Machine-learning estimates, not calculations

compound & functional & remark & work of separation per unit area [J/m^2] \\
\hline
AlB2 (0001) [P6/mmm] grown on Bi2Se3 (0001) [R-3m] & surrogate r2SCAN+rVV10 & this method failed a lab check: work of separation & 0.98 \\
TiSi (110) [Pnma] grown on Co2Si (001) [Pnma] & surrogate r2SCAN+rVV10 & - & 4.22 \\
NdZn (110) [Pm-3m] grown on TbNiSb (110) [F-43m] & surrogate r2SCAN+rVV10 & this method failed a lab check: work of separation & 2.23 \\
Cmcm TiSi2(001) on P4/mmm NbIr(110) & surrogate r2SCAN+rVV10 & - & 4.25 \\